In place of calculations or measurements, all entries below give a machine-learned model's estimate of what the named method would yield. Some random noise has been added.

The estimated r2SCAN result for the segregation energy (minimum dopant energy over interface sites minus its energy within the semiconductor) of tin at a site normally held by Si at the interface that Si(100) forms with ScGa2 (relaxed from COD 1523235) (remark: an idealized interface) is about -0.3 eV.
Q: What is the estimated r2SCAN interfacial segregation energy for one hydrogen atom in an interstitial position at the plane of contact between ScAs and Ge(100) (remark: an idealized interface)? A: about -1.1 eV.
Density functional theory with estimated r2SCAN puts the interface segregation energy for Pt2Ge on Si(111) with interstitial silver at the interface (remark: an idealized interface) at about -2.0 eV.
Going by estimated r2SCAN, the solute segregation energy (energy with the dopant at its preferred interface site less that with it in the semiconductor) for a substitutional carbon atom at the RhSi/SiGe(100) interface (remark: an idealized interface) should be about -0.92 eV.
Property: segregation energy; system: selenium occupying one Si site placed at the HfH2-on-Si(100) interface (remark: an idealized interface); estimated r2SCAN value: about -1.8 eV.
If estimated r2SCAN is used for the selenium-on-Si substitution at the ScNi2Ga (relaxed from COD 1523490)/Si(110) interface (remark: an idealized interface), the resulting segregation energy (energy change on moving the dopant from inside the semiconductor to its most stable interface site) is about -2.1 eV.
As for the Yb3Si5/SiGe(100) interface with one sodium atom in an interstitial position (remark: an idealized interface), the dopant segregation energy with estimated r2SCAN comes out at 0.3 eV.
For one indium atom in place of a host Ge atom at the buried interface of Zr0.8Sc0.2O1.9-covered Ge(100) (remark: an idealized interface; a learned potential made the glass), estimated r2SCAN gives the segregation energy per dopant atom as -0.4 eV.
In this work, the segregation energy (minimum dopant energy over interface sites minus its energy within the semiconductor) for gallium on a host lattice site placed at the MgIn-on-Si(100) interface (remark: an idealized interface) at the estimated r2SCAN level is about -1.5 eV.
The value we adopt for the estimated r2SCAN segregation energy (negative when the best interface site is more stable than a site inside the semiconductor) of a single indium atom replacing Si at the interface between Re and SiGe(110) (remark: an idealized interface) is about -1.0 eV.
